These notes report only estimates from a machine-learned model of what the named methods would give, not calculations or measurements. Some random noise has been added.

As for the first-neighbour pair formed by an interstitial Mn atom and interstitial Sc in SiGe, ordered as zinc blende (the real alloy is random), the neutral-state binding energy with estimated HSE06 comes out at 1.1 eV.
Note that the estimated HSE06 binding energy of the added interstitial for an interstitial O atom bound to the Bi4V cluster in germanium (remark: all defects neutral) is about -0.1 eV.
System: an interstitial Hf atom attached to a dopant-vacancy complex of composition InV in Si (Fd-3m); functional: estimated HSE06; incremental binding energy (separate cluster and interstitial minus the combined complex, all neutral): about 3.0 eV.
[estimated HSE06] The interstitial binding energy (relative to the existing neutral cluster and a distant neutral interstitial, positive if bound) for the defect in germanium made by adding Co at an interstitial site to the N4V complex is about 0.6 eV.
With estimated HSE06, the interstitial binding energy (relative to the existing neutral cluster and a distant neutral interstitial, positive if bound) for the defect in Ge made by adding F at an interstitial site to the B2V complex is about 2.9 eV.
For the neutral binding energy (referenced to the two isolated neutral defects, positive if pairing is favoured) for the Zr-on-Ge substitution and one Pd atom in an interstitial position in adjacent positions in the germanium lattice, the estimated HSE06 value is 1.7 eV.
Question: For Cr at a site normally held by Ge as a nearest neighbour of Co occupying one Si site in SiGe, ordered as zinc blende (the real alloy is random) (remark: all defects neutral), what is the defect-defect binding energy in estimated HSE06? Answer: 1.44 eV.
If you need the binding energy for the nearest-neighbour configuration of Na on the Si sublattice and the In-on-Ge substitution in SiGe, ordered as zinc blende (the real alloy is random) (remark: all defects neutral), estimated HSE06 gives about 1.3 eV.
For Ge containing an extra Zn atom between lattice sites attached to a cluster of four C substituted next to a vacancy, we find the estimated HSE06 neutral-interstitial binding energy to be about 4.42 eV.
Property: cumulative binding energy; system: a vacancy with one C and two Be on neighbouring lattice sites in Si (Fd-3m) (remark: all defects neutral); estimated HSE06 value: about 3.2 eV.
The estimated HSE06 result for the pair binding strength (energy by which the neutral pair lies below its separate neutral constituents) of the nearest-neighbour pair of the Cu interstitial and a single Zr atom replacing Si in SiGe is 2.2 eV.
The interstitial-to-cluster binding energy obtained with estimated HSE06 for a single Ag interstitial bound to the vacancy-dopant cluster PV in Ge (Fd-3m) (remark: all defects neutral) is 3.96 eV.
The estimated HSE06 value of the defect binding energy (pair and separate parts all uncharged, positive means bound) for germanium with the Mn_i defect sitting right next to Bi occupying one Ge site is 0.4 eV.
